Machine-learning estimates, not calculations

ML-r2SCAN+rVV10 predicts that the LaGa$_{2}$ (0001) [P6/mmm]/Ta$_{4}$AlC$_{3}$ (0001) [P6$_{3}$/mmc] interface has a work of separation of 3.65 J/m². ML-r2SCAN+rVV10 gives K(110) on CaWO4(001) (scheelite structure) (remark: this method failed a lab check: a work of adhesion's change between two substrates) a work of separation of 0.56 J/m². ML-r2SCAN+rVV10 predicts that the Cu$_{2}$HgSiTe$_{4}$ (001) [I-42m]/BaSnO$_{3}$ (110) [Pm-3m] interface has a work of separation of 0.82 J/m². ML-r2SCAN+rVV10 predicts that P4/mmm NbIr(101) on Pm-3m KZnF3(100) (remark: this method failed a lab check: work of separation) has a work of separation of 1.86 J/m². ML-r2SCAN+rVV10 gives the CuAu$_{3}$ (111) [Pm-3m]/Sc$_{2}$C (0001) [P-3m1] interface a work of separation of 3.48 J/m². ML-r2SCAN+rVV10 predicts that the YPt$_{2}$ (110) [Fd-3m]/Ca$_{2}$SnO$_{4}$ (101) [Pbam] interface (remark: this method failed a lab check: work of separation) has a work of separation of 1.59 J/m². ML-r2SCAN+rVV10 gives the ZnAl$_{2}$O$_{4}$ (100) [Fd-3m]/NaCl (100) [Fm-3m] interface a work of separation of 0.81 J/m². ML-r2SCAN+rVV10 gives P63/mmc Tl(0001) on Pm-3m ScPt(111) a work of separation of 1.75 J/m².